Surrogate-model predictions

Q: What does ML-predicted r2SCAN+rVV10 give for W2C(010) [Pbcn] grown on MgH2(110) [P42/mnm] (remark: this method failed a lab check: work of separation)?
A: The W_sep is 2.55 J m⁻².

Q: What does ML-predicted r2SCAN+rVV10 give for the CuPd(110)/TaB(101) (CrB type) interface (remark: this method has passed no lab check, and failed one on pairs that react)?
A: The W_sep is 3.83 J m⁻².

Q: What does ML-predicted r2SCAN+rVV10 give for the Ba(110)/Si-terminated W5Si3(110) (W5Si3 type) interface (remark: this method has passed no lab check, and failed one on pairs that react)?
A: The W_sep is 1.93 J m⁻².

Q: What does ML-predicted r2SCAN+rVV10 give for SrTl(100) [Pm-3m] grown on Hf5Si3(0001) [P63/mcm]?
A: The W_sep is 2.41 J m⁻².